Note: every value here is a machine-learned estimate of the named method's result; none was calculated or measured. Some random noise has been added.

Within estimated HSE06 hybrid DFT, the complex binding energy for neutral defects (positive = bound) for a complex of substitutional Zn and substitutional Cr in α-Ge comes to about 0.3 eV.
[estimated HSE06 hybrid DFT] The incremental binding energy (separate cluster and interstitial minus the combined complex, all neutral) for Zr at an interstitial site bound to a vacancy whose nearest neighbours include four B in Si is 4.36 eV.
The stepwise interstitial binding energy obtained with estimated HSE06 hybrid DFT for the Cr_i defect added to a single Bi4V defect in diamond-cubic Ge (Fd-3m) (remark: all defects neutral) is about 0.62 eV.
Our estimated HSE06 hybrid DFT estimate of the trapping energy (energy released when the neutral cluster binds one more neutral interstitial) for the defect in diamond cubic Si made by adding an interstitial Nb atom to a vacancy whose nearest neighbours include one In is 2.06 eV.
Based on estimated HSE06 hybrid DFT, the total complex binding energy (summed formation energies of the neutral constituents minus that of the neutral cluster) for a vacancy with two Se and one As on neighbouring lattice sites in diamond cubic Si (Fd-3m) is estimated at about 6.97 eV.
The estimated HSE06 hybrid DFT functional places the Eb for neutral pair from neutral constituents (> 0 is attractive) for Co on Ge's site next to Ta on Ge's site in zinc-blende SiGe (F-43m, an ordered alloy) at 1.7 eV.
If estimated HSE06 hybrid DFT is used for the vacancy-dopant cluster B2V in Si with F at an interstitial site attached, the resulting interstitial trapping energy (energy before capture minus energy after, neutral charge states throughout) is 3.20 eV.
Entry for an Ag–C defect pair (Ag_Ge–C_Ge) in zinc-blende Si0.5Ge0.5 (an ordered alloy): estimated HSE06 hybrid DFT association energy (positive = bound) for neutral pair from neutral constituents = 0.8 eV.
Modelling the Ta interstitial added to the Be2V complex in diamond-cubic Ge (Fd-3m) with estimated HSE06 hybrid DFT, one finds that the interstitial binding energy (relative to the existing neutral cluster and a distant neutral interstitial, positive if bound) is 3.2 eV.
Here the E_bind (neutral defects, positive = bound) for C on Si's site next to interstitial Ru in zinc-blende SiGe (F-43m, an ordered alloy) is given by estimated HSE06 hybrid DFT as 0.17 eV.
Turning to the Sn–Ba complex (SnGe–BaGe) in Ge, the estimated HSE06 hybrid DFT binding energy (positive if they attract) (between neutral defects) amounts to about 0.3 eV.
With exchange and correlation described by estimated HSE06 hybrid DFT, the interstitial trapping energy (energy before capture minus energy after, neutral charge states throughout) for the defect in diamond-cubic Ge (Fd-3m) made by adding Au at an interstitial site to the dopant-decorated vacancy In4V is 2.0 eV.
